{"compound": "NpB4", "space_group": "P4/mbm", "method": "ML-r2SCAN", "electrical resistivity at 300 K [micro-ohm cm]": 42.5}
{"compound": "CaCu5In", "space_group": "Pnma", "method": "ML-PBEsol + SOC", "electrical resistivity at 300 K [micro-ohm cm]": 17.7}
{"compound": "orthorhombic Mg₉Al₂₁InCu₁₄", "space_group": "#71", "method": "ML-r2SCAN", "electrical resistivity at 300 K [micro-ohm cm]": 13.5}
{"compound": "La3Si3BIr4Pd9", "space_group": "P-3m1", "method": "ML-r2SCAN", "electrical resistivity at 300 K [micro-ohm cm]": 40.2}
{"compound": "Y3GaN2", "space_group": "P63/mmc", "method": "ML-PBEsol", "electrical resistivity at 300 K [micro-ohm cm]": 42.9}
{"compound": "cubic Sc₄Nb₂IrPd", "space_group": "#216", "method": "ML-r2SCAN", "electrical resistivity at 300 K [micro-ohm cm]": 62}
{"compound": "orthorhombic Ni₈ZnSn₂", "space_group": "#71", "method": "ML-r2SCAN", "electrical resistivity at 300 K [micro-ohm cm]": 13.6}
{"compound": "Li4Ta12Ga3Bi3P3", "space_group": "P4/mmm", "method": "ML-PBEsol", "electrical resistivity at 300 K [micro-ohm cm]": 44.5}